Properties predicted by machine learning for materials that may not exist (not simulated directly):

- amorphous Si12Ga10Ge8Se70: ML-r²SCAN+rVV10 (remark: a learned potential made the glass) ρ 4.0 g/cm³
- amorphous Ge39In36Zn25 oxide: ML-r²SCAN+rVV10 (remark: a learned potential made the glass) ρ 5.6 g/cm³
- amorphous Zr39Y31Fe30 oxide: ML-r²SCAN+rVV10 (remark: a learned potential made the glass) ρ 5.3 g/cm³
- amorphous La₀.₅₇Hf₀.₄₃O₀.₇₅N₀.₆₄: ML-r²SCAN+rVV10 (remark: a learned potential made the glass) ρ 7.6 g/cm³